# Predictions of a model fitted to DFT for possibly hypothetical materials (not simulated directly)

Formula; Symmetry; Functional; Plasma frequency [eV]
Si10Sn2Ge3Ru15; #51; ML-r²SCAN; 4.0
Ca6SbSe4; #63; ML-r²SCAN; 0.9